# Estimates from a network trained on simulations (not first-principles results)

hexagonal In3Pt2RhZn3 in P-62m, #189 / ML-DFT (r2SCAN) / elastic shear modulus 36.5 GPa